{"compound": "Cu30In2Mg3Y3Zn2", "space_group": "No. 160", "method": "ML-DFT-r2SCAN", "cohesion energy [eV per atom]": 3.68}
{"compound": "Co16MnSi8V2Zr5", "space_group": "No. 139", "method": "ML-DFT-r2SCAN", "cohesion energy [eV per atom]": 5.43}
{"compound": "AlPSe4", "space_group": "No. 23", "method": "ML-r²SCAN+rVV10", "cohesion energy [eV per atom]": 3.51}
{"compound": "Nb22Se15N8", "space_group": "I222", "method": "ML-DFT-r2SCAN", "cohesion energy [eV per atom]": 5.87}
{"compound": "B5BrH5IN", "space_group": "No. 2", "method": "ML-r²SCAN+rVV10", "cohesion energy [eV per atom]": 4.23}
{"compound": "K5NaS5Si", "space_group": "No. 15", "method": "ML-DFT-r2SCAN", "cohesion energy [eV per atom]": 3.42}
{"compound": "Nb3SSc5", "space_group": "No. 193", "method": "ML-r²SCAN+rVV10", "cohesion energy [eV per atom]": 5.33}
{"compound": "Co5Sn11Ni3Sr13", "space_group": "P-1", "method": "ML-DFT-r2SCAN", "cohesion energy [eV per atom]": 3.51}
{"compound": "MgSbScY2", "space_group": "No. 123", "method": "ML-DFT-r2SCAN", "cohesion energy [eV per atom]": 3.83}
{"compound": "CoAl2Si", "space_group": "P21/m", "method": "ML-DFT-r2SCAN", "cohesion energy [eV per atom]": 4.43}
{"compound": "AgGa7Zn5", "space_group": "No. 44", "method": "ML-DFT-r2SCAN", "cohesion energy [eV per atom]": 2.23}
{"compound": "Eu2Ni4Sn3Sb", "space_group": "P-4m2", "method": "ML-DFT-r2SCAN", "cohesion energy [eV per atom]": 4.00}
{"compound": "GeIrU2", "space_group": "No. 11", "method": "ML-DFT-r2SCAN", "cohesion energy [eV per atom]": 6.14}
{"compound": "C2PTi4", "space_group": "No. 63", "method": "ML-DFT-r2SCAN", "cohesion energy [eV per atom]": 6.42}
{"compound": "Cu3I2Se", "space_group": "No. 44", "method": "ML-DFT-r2SCAN", "cohesion energy [eV per atom]": 2.96}
{"compound": "Ag2LaSn2Y2", "space_group": "No. 166", "method": "ML-DFT-r2SCAN", "cohesion energy [eV per atom]": 4.08}
{"compound": "Cu2O3Zn2", "space_group": "No. 2", "method": "ML-DFT-r2SCAN", "cohesion energy [eV per atom]": 3.77}
{"compound": "LiTa3Ir3AlGe2", "space_group": "Imm2", "method": "ML-DFT-r2SCAN", "cohesion energy [eV per atom]": 6.53}
{"compound": "Ag3Te4V", "space_group": "No. 215", "method": "ML-DFT-r2SCAN", "cohesion energy [eV per atom]": 3.06}
{"compound": "AlBi8In3Si2Zr12", "space_group": "No. 6", "method": "ML-DFT-r2SCAN", "cohesion energy [eV per atom]": 4.61}
{"compound": "Au3F16Ti4", "space_group": "No. 115", "method": "ML-DFT-r2SCAN", "cohesion energy [eV per atom]": 4.88}
{"compound": "Rb7SnI6Br3", "space_group": "P2", "method": "ML-DFT-r2SCAN", "cohesion energy [eV per atom]": 2.77}
{"compound": "Al3Pt2RhYZr2", "space_group": "No. 38", "method": "ML-DFT-r2SCAN", "cohesion energy [eV per atom]": 5.91}
{"compound": "Cu3IrTi4", "space_group": "No. 87", "method": "ML-DFT-r2SCAN", "cohesion energy [eV per atom]": 4.99}